# Learned estimates of DFT results for real and hypothetical materials (not calculations)

| Compound | Symmetry | Case | Functional | Remark | Donor level (+/0) above E_v [eV] |
|---|---|---|---|---|---|
| CaAs2O6 | P-31m | point defect V_{As} | ML-r²SCAN with HSE06 band edges | further charges may be stable | 1.84 |